A fitted model's guesses for possibly hypothetical materials.

| crystal | space group | functional | G [GPa] |
|---|---|---|---|
| Hf₃MgZn₄ | Pmmm, No. 47 | ML-r²SCAN | 51 |